A fitted model's guesses for known or invented materials:

fcc Ag (110) on top of cubic Ca3SnO (100) / ML-r²SCAN+rVV10 with HSE06 band edges (remark: this method failed a lab check) / electron Schottky barrier: 0.75 eV
junction between Ge0.84375Si0.15625 and Al0.625Ga0.375As0.6875P0.3125 grown on GaAs(001) / ML-HSE06+SOC (remark: this method failed a lab check) / conduction band discontinuity ΔEc (positive if higher in Al0.625Ga0.375As0.6875P0.3125): 0.02 eV
monoclinic RhIn2 (space group P21/c), interchange of one In atom and one Rh atom, charge: 0 / ML-r²SCAN / site-exchange energy for two neighboring atoms: 2.42 eV
monoclinic Na3Cu5B4I4O8 (space group C2), N at the O position (N(O)), in the growth environment that most promotes this defect / ML-r²SCAN with HSE06 band edges (remark: further charges may be stable) / defect formation energy with EF halfway between the VBM and CBM: 1.88 eV